Estimated by a model fitted to DFT

Q: What does ML-predicted HSE06 give for Mg on Hf's site next to P on Zr's site in HfZrO4 (space group Pc) (an ordered alloy)?
A: The E_b (Mg_Hf× + P_Zr• → (Mg_Hf–P_Zr)•, positive if bound) is 1.09 eV.

Q: What does estimated HSE06 give for a vacancy of Al next to interstitial Fe in theta-Al2O3 (space group C2/m)?
A: The E_b (V_Al′′ + Fe_i•• → (V_Al–Fe_i)×, positive if bound) is 4.94 eV.

Task: estimate the ML-predicted HSE06 result for As on O's site next to interstitial Na in cubic Y2O3 (space group Ia-3).
Answer: E_b (neutral pair from neutral constituents, positive if bound) 3.26 eV

Task: estimate the ML-HSE06 result for a Ga substitutional on C next to a P substitutional on Si in 3C-SiC.
Answer: E_b (Ga_C′ + P_Si• → (Ga_C–P_Si)×, positive if bound) 1.26 eV

Q: What does ML-estimated HSE06 give for a Sc substitutional on Ce next to a Cl interstitial defect in fluorite CeO2?
A: The E_b (Sc_Ce′ + Cl_i′ → (Sc_Ce–Cl_i)′′, positive if bound) is 0.72 eV.

Q: What does ML-predicted HSE06 give for Cl on S's site next to interstitial Ni in 2H-MoS2 (space group P63/mmc)?
A: The E_b (Cl_S• + Ni_i× → (Cl_S–Ni_i)•, positive if bound) is 0.05 eV.

Task: estimate the ML-predicted HSE06 result for a Si vacancy next to a Co interstitial defect in zinc-blende Si0.5Ge0.5 (an ordered alloy).
Answer: E_b (V_Si′′ + Co_i× → (V_Si–Co_i)′′, positive if bound) 1.86 eV

Q: What does surrogate HSE06 give for Ag on Zn's site next to In on Zn's site in zinc-blende ZnS (space group F-43m)?
A: The E_b (Fermi level at the valence band maximum, positive if bound) is 0.1 eV.

Task: estimate the ML-predicted HSE06 result for a Li substitutional on Zr next to a Zn substitutional on Zr in m-ZrO2.
Answer: E_b (Li_Zr× + Zn_Zr× → (Li_Zr–Zn_Zr)×, positive if bound) 1.21 eV

Q: What does surrogate HSE06 give for F on O's site next to S on O's site in MgO (space group Fm-3m)?
A: The E_b (neutral pair from neutral constituents, positive if bound) is 0.15 eV.

Q: What does ML-predicted HSE06 give for a Sn substitutional on Al next to a N vacancy in wurtzite AlN (space group P63mc)?
A: The E_b (Sn_Al• + V_N× → (Sn_Al–V_N)•, positive if bound) is 1.78 eV.

Task: estimate the ML-estimated HSE06 result for an Ag substitutional on Hf next to a Cd substitutional on Hf in HfSiO4 (space group I41/amd).
Answer: E_b (Fermi level in the middle of the gap, positive if bound) -1.67 eV

Q: What does estimated HSE06 give for a N substitutional on O next to a Te substitutional on O in cuprite Cu2O?
A: The E_b (neutral pair from neutral constituents, positive if bound) is 0.42 eV.

Task: estimate the estimated HSE06 result for Lu on Hf's site next to interstitial Mn in HfO2 (space group Pca21).
Answer: E_b (Lu_Hf′ + Mn_i′ → (Lu_Hf–Mn_i)′′, positive if bound) 0.04 eV

Q: What does surrogate HSE06 give for a Se substitutional on As next to a Co interstitial defect in cubic GaAs?
A: The E_b (Se_As• + Co_i• → (Se_As–Co_i)••, positive if bound) is -0.38 eV.

Task: estimate the ML-predicted HSE06 result for an I substitutional on N next to a H interstitial defect in h-BN (space group P63/mmc).
Answer: E_b (neutral pair from neutral constituents, positive if bound) 3.31 eV

Task: estimate the surrogate HSE06 result for a La substitutional on Ga next to a Mg substitutional on Ga in β-Ga2O3 (space group C2/m).
Answer: E_b (La_Ga× + Mg_Ga′ → (La_Ga–Mg_Ga)′, positive if bound) 0.07 eV

Q: What does estimated HSE06 give for N on S's site next to Ti on W's site in 2H-WS2 (space group P63/mmc)?
A: The E_b (Fermi level at the conduction band minimum, positive if bound) is -1.1 eV.

Task: estimate the estimated HSE06 result for a C substitutional on La next to a Si substitutional on O in A-type La2O3.
Answer: E_b (C_La• + Si_O′′ → (C_La–Si_O)′, positive if bound) 3.4 eV

Task: estimate the surrogate HSE06 result for Sr on B's site next to Ta on B's site in cubic BAs (space group F-43m).
Answer: E_b (Sr_B′ + Ta_B× → (Sr_B–Ta_B)′, positive if bound) 0.27 eV

Q: What does estimated HSE06 give for a Cr interstitial defect next to a Cu interstitial defect in cubic diamond (C)?
A: The E_b (Cr_i× + Cu_i′ → (Cr_i–Cu_i)′, positive if bound) is 2.73 eV.

Q: What does ML-HSE06 give for a Mn substitutional on Sn next to a Nb substitutional on Sn in rutile SnO2 (space group P42/mnm)?
A: The E_b (neutral pair from neutral constituents, positive if bound) is 1.23 eV.

Task: estimate the surrogate HSE06 result for Al on In's site next to B on In's site in zinc-blende InP (space group F-43m).
Answer: E_b (Al_In× + B_In× → (Al_In–B_In)×, positive if bound) -0.11 eV

Q: What does ML-predicted HSE06 give for a C substitutional on Si next to a Li interstitial defect in α-quartz SiO2?
A: The E_b (neutral pair from neutral constituents, positive if bound) is 1.89 eV.

Task: estimate the estimated HSE06 result for F on O's site next to K on Si's site in Si2N2O (space group Cmc21).
Answer: E_b (F_O′ + K_Si′′′ → (F_O–K_Si)′′′′, positive if bound) -0.11 eV

Q: What does ML-estimated HSE06 give for a C interstitial defect next to a F interstitial defect in wurtzite GaN?
A: The E_b (C_i• + F_i′ → (C_i–F_i)×, positive if bound) is 1.53 eV.

Q: What does ML-predicted HSE06 give for a Cl substitutional on Se next to a Li substitutional on W in 2H-WSe2 (space group P63/mmc)?
A: The E_b (neutral pair from neutral constituents, positive if bound) is 2.59 eV.

Task: estimate the ML-predicted HSE06 result for an O substitutional on As next to a S substitutional on As in CuAu-I ordered In0.5Ga0.5As (an ordered alloy).
Answer: E_b (O_As• + S_As• → (O_As–S_As)••, positive if bound) -0.13 eV

Task: estimate the ML-HSE06 result for Fe on Ge's site next to S on O's site in α-quartz GeO2 (space group P3121).
Answer: E_b (Fe_Ge• + S_O•• → (Fe_Ge–S_O)•••, positive if bound) 0.88 eV

Q: What does ML-estimated HSE06 give for a Cl substitutional on Sb next to a Hf substitutional on Ga in zinc-blende GaSb (space group F-43m)?
A: The E_b (Fermi level in the middle of the gap, positive if bound) is 0.52 eV.

Task: estimate the ML-HSE06 result for an In substitutional on Cd next to a N substitutional on Te in sphalerite-type CdTe.
Answer: E_b (In_Cd• + N_Te′ → (In_Cd–N_Te)×, positive if bound) 0.48 eV

Task: estimate the ML-predicted HSE06 result for S on O's site next to Ti on In's site in bixbyite In2O3 (space group Ia-3).
Answer: E_b (S_O× + Ti_In• → (S_O–Ti_In)•, positive if bound) 0.05 eV